Surrogate-model predictions

Q: What does ML-predicted r2SCAN+rVV10 give for a cubic YMg (100)/orthorhombic BaZnF4 (110) junction (remark: this method failed a lab check: work of separation)?
A: The W_sep is 2.35 J/m².

Q: What does ML-predicted r2SCAN+rVV10 give for a cubic TiC (100)/orthorhombic BeO2H2 (011) junction (remark: this method failed a lab check: work of separation)?
A: The W_sep is 0.51 J/m².

Task: estimate the ML-predicted r2SCAN+rVV10 result for I4/mcm W2B(211) on Fm-3m Co2MnGa(100).
Answer: W_sep 5.35 J/m²

Task: estimate the ML-predicted r2SCAN+rVV10 result for AlF3 (10−10) covered by Au (001) (remark: this method failed a lab check: a work of adhesion's change between two substrates).
Answer: W_sep 0.24 J/m²